Estimates for ideal, clean interfaces

When the Al(001)–V2O5(001) interface is calculated with ML-predicted r2SCAN+rVV10 (remark: this method failed a lab check: a work of adhesion's change between two substrates), the work of separation is 2.21 J/m².